a-Al₂O₃ covered by Cd₃Pb, with 2 interfacial O atoms per nm² by ML-r2SCAN meta-GGA (remark: a learned potential made the glass; this method failed a lab check) => effective workfunction Φ_eff 4.62 eV
cubic Ni₃Pd₇ (Im-3m), (211)-oriented surface by ML-r2SCAN meta-GGA => γ_surf 1.74 J/m2
tetragonal Pd₂Zn₃O₂ (I4mm) by ML-r2SCAN meta-GGA => enthalpy of formation -0.92 eV atom⁻¹
triclinic Mn₃ZnCo₆F₃₀ (P-1) by ML-HSE06 hybrid DFT => estimated energy gap 2.26 eV